YCuO2 (R-3m), interstitial Li / ML-r²SCAN with HSE06 band edges (remark: further charges may be stable) / (0/+) CTL above the VBM: 2.93 eV
SrxPb1−xTiO3 (x = 0.5)/Ba0.5Sr0.5Hf0.25Ti0.75O3 heterojunction on PrScO3(001) / an ML model of a dielectric-dependent hybrid with spin–orbit coupling (remark: this method failed a lab check) / VBO (Sr0.5Pb0.5TiO3 − Ba0.5Sr0.5Hf0.25Ti0.75O3): 0.84 eV
Sr4ScZn16Ag2Au6 (Immm, orthorhombic) / ML-DFT (r2SCAN) / ω_p: 3.90 eV
Cd3TeS2 (Cc, monoclinic), interstitial Te (Te_i) / ML-r²SCAN+rVV10 with HSE06 band edges (remark: further charges may be stable) / (0/+) CTL above the VBM: 0.61 eV
Hg2ZnS3(110) surface (P1, triclinic) / ML-r²SCAN+rVV10 / ionization potential (IP): 6.00 eV
Y2Mo3O12 (Pba2, orthorhombic), interstitial O (O_i), optimal growth conditions for forming the defect / ML-r²SCAN with HSE06 band edges (remark: further charges may be stable) / formation energy with the Fermi level at midgap: 2.51 eV
amorphous zinc-nickel-nitrogen (56 at.% Zn, 34 at.% Ni and 10 at.% N) / ML-DFT (r2SCAN) (remark: a learned potential made the glass; the modulus is about 15% above a fully relaxed glass's) / Young's modulus (Y): 90 GPa
N12H20Ge2S2 (Pnnm, orthorhombic) / ML-r²SCAN+rVV10 / enthalpy of formation: -0.37 eV atom⁻¹
GaTaO4 (Pbcn), interstitial Ta / ML-hybrid DFT (HSE06) (remark: further charges may be stable) / (−/0) CTL above the VBM: 4.29 eV
Ca2PtGa (R3m, rhombohedral) / ML-r²SCAN+rVV10 / modulus of elasticity in shear: 10.4 GPa
amorphous Fe50Ca37Ni13 oxide / ML-r²SCAN+rVV10 (remark: a learned potential made the glass) / per-atom formation energy: -2.37 eV atom⁻¹
crystalline Au3Cu in contact with ZrO2 / ML-DFT (r2SCAN) (remark: a learned potential made the glass) / ideal work of separation with unrelaxed surfaces: 0.56 J m-2